Approximate values: calculated results with some random noise added.

Note that the approximate HSE06 hybrid DFT double acceptor level (−/2−) above Ev for a complex of aluminum at the gallium position and a gallium vacancy defect in GaN is about 1.7 eV.
The approximate HSE06 hybrid DFT result for the donor level (+/0) above Ev of F on C's site next to P on Si's site in 4H-SiC (P63mc) is about 2.56 eV.
If you need the transition level (2+/0) above Ev for a complex of hydrogen in an interstitial position and hydrogen in an interstitial position in cubic Y2O3 (#206), approximate r2SCAN meta-GGA gives 2.96 eV.
Approximate HSE06 hybrid DFT double donor level (2+/+) above Ev for a complex of tin at the hafnium position and an oxygen self-interstitial in monoclinic HfO2 (#14): 0.80 eV.
The approximate r2SCAN meta-GGA data give the acceptor level (0/−) above Ev for a tellurium-vacancy complex in Si as about 0.67 eV.
Our approximate HSE06 hybrid DFT estimate of the transition level (+/−) above Ev for a complex of carbon at the oxygen position and fluorine at the oxygen position in β-Ga2O3 (#12) is 3.25 eV.
[approximate HSE06 hybrid DFT] The transition level (3+/+) above Ev for a complex of arsenic at the nitrogen position and fluorine in an interstitial position in GaN (remark: the host may rearrange around As_N–F_i(+1); As_N–F_i can rearrange into a lower defect; the host may rearrange around As_N–F_i(+3)) is about 0.58 eV.
Density functional theory with approximate HSE06 hybrid DFT puts the acceptor level (0/−) above Ev for a complex of tin at the germanium position and a germanium vacancy defect in zincblende SiGe (#216, an ordered alloy) (remark: Sn_Ge–v_Ge(0) can rearrange into a lower defect; Sn_Ge–v_Ge(-1) can rearrange into a lower defect) at 0.68 eV.
Next is a complex of a substitutional magnesium impurity and hydrogen in an interstitial position in cubic diamond (C) (remark: at or just beyond a band edge in HSE06), where approximate HSE06 hybrid DFT puts the double donor level (2+/+) above Ev at about 0.31 eV.
[approximate PBE0] The acceptor level (0/−) above Ev for copper at the zinc position in ZnO (remark: at or just beyond a band edge in HSE06) is about 2.6 eV.
The approximate PBE0 value of the double acceptor level (−/2−) above Ev for titanium at the hafnium position in m-HfO2 is about 6.1 eV.
For a complex of aluminum at the zirconium position and tantalum at the zirconium position in monoclinic ZrO2 (remark: the host may rearrange around Al_Zr–Ta_Zr(+2)), we find the approximate HSE06 hybrid DFT double donor level (2+/+) above Ev to be about 0.3 eV.
When a complex of a substitutional boron impurity and a substitutional beryllium impurity in C (#227) is treated with approximate r2SCAN meta-GGA, the double acceptor level (−/2−) above Ev is about 3.34 eV.
We consider a complex of magnesium at the aluminum position and an oxygen vacancy defect in rhombohedral perovskite LaAlO3, for which the approximate HSE06 hybrid DFT double donor level (2+/+) above Ev is about 0.16 eV.
For a complex of carbon at the oxygen position and hydrogen in an interstitial position in sapphire (Al2O3), we find the approximate HSE06 hybrid DFT transition level (3+/+) above Ev to be 2.08 eV.
